{"formula": "La5Mg4Cu", "sg": "P4/mmm", "xc": "ML-DFT (r2SCAN)", "bulk modulus K [GPa]": 36.2}